Estimates, from a fitted model

The ML-estimated enthalpy of formation shown by UTiO<sub>5</sub> is -3.3 eV/atom.